ML estimates for real and hypothetical materials.

Hf₂N₂S (No. 71), vanadium on the hafnium site / ML-r2SCAN with HSE06 band edges (remark: further charges may be stable) / ε(0/+) − Ev: 1.04 eV
MgNi₈Sn₃O₁₆ (No. 12), (201̄) surface plane / an ML model of the study of adsorption in HSE06+D4 (starting from r2SCAN's structures) / S adsorption energy (HSE06+D4): -0.17 eV
amorphous Ta45Sn12Te32Se11 / ML-r2SCAN+rVV10 (remark: a learned potential made the glass) / formation energy relative to the pure elements: -0.19 eV atom⁻¹
Ce(HPO3)2 (P-3m1) / ML-HSE06 hybrid DFT / predicted bandgap: 3.24 eV